Estimates, from a fitted model

Ta3Ga2 has an ML-estimated photoelectric work function of approximately 4.4 eV. It is well established that the ML-estimated electron work function of EuTeF is 4.13 electron-volts.